Estimates, from a fitted model

For each compound: ML-estimated volume per atom V₀ [Å³ per atom]; ML-estimated rigidity modulus [GPa]; ML-estimated hardness [GPa]; ML-estimated highest phonon frequency [cm⁻¹]
Ge2Sb8Cl9: 30.6 9.7 1.02 277
K4GaSbO6: 15.97 26.4 2.93 707
FeGe2NdO7: 12.46 52 7.9 879
Hg2S3O9: 14.52 12.7 1.88 1181
Li9Nd26Ru8: 27.8 16.5 1.51 269
Sr3CuNb2O9: 12.70 66 8.7 830
IrZn: 13.79 87 3.20 207
Rb5AgP2: 35.4 7.8 1.02 275
Ag4P21F: 19.93 25.7 4.22 552
Sc3Si3Ir2: 16.45 86 10.6 426
CuC3OB7H: 8.38 90 17.7 2097
Cu2H11B5SeBr2N (P21/c): 12.00 8.8 1.49 2934
Ca3TiAg3B9O20: 10.68 42.3 7.7 1413
K2Li2Sm4Ta2O13: 13.84 55 7.1 761
AsH3OF6: 11.32 7.9 1.06 2329
K5GaGe2I2: 37.2 7.8 1.02 265
Cs3Pr3P4Se16: 30.6 10.6 1.77 441
Cu2.95Sb0.8Bi0.2Se4: 22.8 21.1 1.78 220
AgGeF7: 13.55 11.9 2.72 681
Y3SbO3: 18.56 44.0 6.4 531
RbHgF6: 17.19 7.2 0.85 574
SrNdMgTaO6: 12.67 84 9.5 809
VB0.5O0.5 (Cmcm): 9.27 152 17.2 750
Cs4P3Pd3S12: 29.6 6.4 1.24 652
RbScF4: 16.25 27.3 1.93 524
ZrTc: 17.76 60 4.04 214
Al2PdBr8: 32.1 4.93 0.95 454
SrBaAsHO5 (P2_12_12_1): 14.21 34.1 3.81 1650
Ba2In: 44.4 8.4 1.01 104
BrH5ZnC3O2S: 13.03 7.6 1.36 3335
NbRb2VO6: 17.08 18.8 2.67 970
Ca2Sc2B4O11 (P-1): 10.85 61 8.0 1322